# Surrogate-model predictions for possibly hypothetical materials

formula & symmetry & case & method & result \\
\hline
GaPbS2 & I4/mcm, no. 140 & - & ML-r2SCAN+rVV10 & interband ε2 (0.5 eV) 4.08 \\
Ag2ReBr6 & R-3, no. 148 & - & ML-r2SCAN+rVV10 & hole mass (along c) 3.7 m_e \\
KAgScBr5 & C2/c, no. 15 & - & ML-r2SCAN+rVV10 shifted to the HSE06 gap & predicted onset above band gap 0.181 eV \\
SrCl2(110)/AgTcO4(112) heterojunction & - & - & ML-r2SCAN+rVV10 with HSE06 band edges & conduction offset (film less substrate) 3.96 eV \\
Y6Cu3Sn2Pb & C2, no. 5 & - & ML-r2SCAN & plasmonic quality −ε1/ε2 at 633 nm 0.03 \\
ScGaWO6 & C2, no. 5 & temperature: 300 K & ML-r2SCAN & lattice thermal conductivity in 100 nm grains 3.42 W/(m K) \\
Cu2OF8 & P1 & - & ML-HSE06 & electronic polarisability 15.6 Å³ per formula unit \\
Rh5AgP2 & Cmmm, no. 65 & - & ML-r2SCAN & cohesive energy 5.04 eV/atom \\
Pm-3m NiAl(110) on R3m RbIO3(11-20) & - & - & ML-r2SCAN+rVV10 & shortest distance across 1.75 Å \\
Fr2LiGa3F12 & R-3m, no. 166 & - & ML-r2SCAN & density 5.37 g/cm³ \\
FeW3Mo4 & Immm, no. 71 & - & ML-r2SCAN & interband ε2 (3 eV) 23.4 \\
sodium antimonate (NaSbO3) & Pnma, no. 62 & - & ML-r2SCAN & distance to the next valence band 0.000 eV \\